Formula; Space group; Theory; Transverse sound velocity [km/s]
FeGe2Se4; C2/m; ML-r2SCAN; 1.9
Be3Sr4H14; P-62m; ML-r2SCAN; 3.3
Rh3Nb2Ga; P4/mmm; ML-r2SCAN; 3.0
Si8H6Br2Cu2P4; P2_1/c; ML-r2SCAN+rVV10; 2.2
Sr3Pd2Sn4; C2/m; ML-r2SCAN; 2.0
Ni7Cu2O12; C2/m; ML-r2SCAN+U; 3.4
Ti4V3GaN3; Cmcm; ML-r2SCAN; 4.6
Au3Cu; Pm-3m; ML-r2SCAN; 1.2
Sn3Tm3Rh2; Cmcm; ML-r2SCAN; 2.1
WAcB4; Pbam; ML-r2SCAN; 4.1
Ga2In5Zn4; P2/m; ML-r2SCAN; 1.4
Co8Fe4Th3B12; Imma; ML-r2SCAN; 3.8
MgCd2MnS4; I-42m; ML-r2SCAN; 2.2
KInF4; P21; ML-r2SCAN; 2.2
Ga3Ag2Sr; P6/mmm; ML-r2SCAN; 2.3
In2PdRh; P4/mmm; ML-r2SCAN; 1.8
Ba2C2At; C2/c; ML-r2SCAN; 1.6
YZn3Fe4O12; Im-3; ML-r2SCAN+U; 3.8
Au4ReCu4Ba3; Immm; ML-r2SCAN; 1.5
Ba2TiOF6; Cc; ML-r2SCAN; 2.5
InBi3S6; R3m; ML-r2SCAN+rVV10; 1.6
Ir8Ni4Sc15La2Sr; P4mm; ML-r2SCAN; 2.2
BiPd2Al2; Immm; ML-r2SCAN; 1.8
NiSrSi; P2_1/c; ML-r2SCAN; 2.6
InZnNd; P6_3/mmc; ML-r2SCAN; 2.5
CsYSe2; R-3m; ML-r2SCAN+rVV10; 2.2
HgGa4As4Se; R3m; ML-r2SCAN+rVV10; 2.5
ordered Zr2Sn0.5Ge0.5C; Pbam; ML-r2SCAN; 3.6
Rb3AcB2O6; P-3m1; ML-r2SCAN; 2.0
BaSr2Mg3Bi3F3; P4/nmm; ML-r2SCAN+rVV10; 2.1
RuNi4Co3; C2/m; ML-r2SCAN; 3.2
MoSn3O8; I-42m; ML-r2SCAN; 3.7